Estimates from a network trained on simulations for possibly hypothetical materials (not calculations).

monoclinic WHfPbCaO₆ in P2₁ by ML-r2SCAN+rVV10 → atomization energy per atom 6.5 eV/atom
Sr9As7P3 in I212121, at 300 K by ML-DFT (r2SCAN) → κ_L 1.9 W/(m·K)
Pr2Sn2O7 in Fd-3m by ML-DFT (r2SCAN) → Frohlich coupling strength for holes 4
Hf2TeS6 in C2/m by ML-r2SCAN + spin-orbit coupling → magnitude of the valence-band spin splitting 0.0 meV
monoclinic MnLiICl₂ in P2₁/m by ML-r2SCAN+U+rVV10 → energy of the next same-spin conduction band above the lowest conduction band 0.0 eV
orthorhombic Sc₃PdN in Cmcm by ML-DFT (r2SCAN) → elastic constant C13 72 GPa
orthorhombic Ga₂Y₂Ge in Cmmm by ML-DFT (r2SCAN) → 400–700 nm absorption cross section per volume of a sphere in water in the small-particle limit 14 μm²/μm³
orthorhombic CuSiO₃ in Pmma by ML-PBEsol+U → ω_LO,max 1128 cm^-1